Estimates from a network trained on simulations for materials that may not exist.

ML-r2SCAN+rVV10 with HSE06 band edges run on cubic NiMnSb(100) contact on rhombohedral KLaO₂(0001) (remark: this method failed a lab check) finished: ΦBn = 4.41 eV
ML-r2SCAN+rVV10 run on Ba₂SnTe₃ (space group C2/m, monoclinic) finished: bulk elastic modulus = 33.6 GPa